Machine-learning estimates for possibly hypothetical materials:

Within ML-r2SCAN+U, K₂WBr₄Cl₂ (C2/m) is found to have an electron effective mass of 4.3 mₑ.